Surrogate-model predictions

Within estimated r²SCAN+rVV10, cubic titanium carbide (100)/tetragonal Nb₃Si₂(100) is found to have an interface separation energy of 3.16 J/m2.

tetragonal Ta₃B₂(100)/cubic triiron silicide (111) was studied in estimated r²SCAN+rVV10, where its interface separation energy equals 5.44 J/m2.

trigonal aluminum phosphate (0001)/hexagonal molybdenum ditelluride (0001) was studied in estimated r²SCAN+rVV10, where its interface separation energy equals 0.32 J/m2.

Within estimated r²SCAN+rVV10, P63/mmc Ti(10-10) on Pm-3m HfIr3(111) is found to have an interface separation energy of 5.35 J/m2.